Estimated by a model fitted to DFT

We ran estimated HSE06 on an interstitial Mn atom immediately neighbouring the Ga monovacancy in zinc-blende GaP [F-43m] and found that its binding energy (positive if they attract) (v_Ga(-3) + Mn_i(+1) → v_Ga–Mn_i(-2)) is 2.49 eV.
When Sc on In's site next to Sn on In's site in InGaZnO4 [P2/m] (an ordered alloy) is calculated with surrogate HSE06, the binding energy with pair and constituents neutral is 0.02 eV.
When a nearest-neighbor pair of a vacant Ge site and C at a Ge site in rutile GeO2 is calculated with ML-predicted HSE06, the binding energy (attraction positive) for C_Ge(0) + v_Ge(-2) → C_Ge–v_Ge(-2) is 1.27 eV.
We ran ML-HSE06 on the nearest-neighbour pair of Ti occupying one Sn site and the Sc-on-Sn substitution in rutile SnO2 and found that its binding energy of the complex formed via Sc_Sn(0) + Ti_Sn(0) → Sc_Sn–Ti_Sn(0) is 0.43 eV.